Surrogate-model predictions

| Compound | Method | Remark | Ideal work of separation (W_sep) [J m-2] |
|---|---|---|---|
| trigonal Ti6O (0001)/cubic CeO2 (111) | ML-r2SCAN+rVV10 | this method failed a lab check: work of separation | 3.87 |
| tetragonal AgAlSe2 (101)/antiferroelectric PbZrO3 (001) | ML-r2SCAN+rVV10 | - | 1.34 |
| P-6m2 NbN(10-11) on R-3m RbSmO2(10-11) | ML-r2SCAN+rVV10 | this method failed a lab check: work of separation | 0.97 |
| γ-Ni (110)/hexagonal ZnO (10-10) | ML-r2SCAN+rVV10 | this method failed a lab check: work of separation | 1.88 |
| cubic YP (100)/L12 TmIn3 (100) | ML-r2SCAN+rVV10 | - | 1.27 |
| Pnnm Zr2Se(010) on Pm-3m TiTc(111) | ML-r2SCAN+rVV10 | - | 3.68 |
| rhombohedral Pt3Te4 (0001)/cubic CuBr (111)A | ML-r2SCAN+rVV10 | this method failed a lab check: work of separation | 0.64 |
| R-3m Sb(0001) on Fm-3m Rh2P(111) | ML-r2SCAN+rVV10 | - | 1.45 |
| marcasite-type NiSb2 (101)/cubic ScPdSb (100) | ML-r2SCAN+rVV10 | this method failed a lab check: work of separation | 1.74 |
| Fm-3m HoTe(100) on P6/mmm MgB2(10-11) | ML-r2SCAN+rVV10 | - | 1.3 |
| I4/mmm Mn2Au(110) on P-3m1 Ge2As2Te5(0001) | ML-r2SCAN+rVV10 | this method failed a lab check: work of separation | 1.12 |
| hexagonal Hf5Si3 (0001)/cubic Mg2Si (111) | ML-r2SCAN+rVV10 | this method failed a lab check: work of separation | 2.77 |
| rutile-type IrO2 (101)/trigonal CaMg2N2 (0001) | ML-r2SCAN+rVV10 | this method failed a lab check: work of separation | 1.46 |
| tetragonal Hf2Si (101)/orthorhombic InGaN2 (010) [wurtzite (10-10)] | ML-r2SCAN+rVV10 | this method failed a lab check: work of separation | 2.67 |
| inverse perovskite Ti3InN (110)/cubic AcH2 (110) | ML-r2SCAN+rVV10 | - | 2.32 |
| Fm-3m Cu(100) on Pa-3 MgSe2(100) | ML-r2SCAN+rVV10 | this method failed a lab check: work of separation | 1.34 |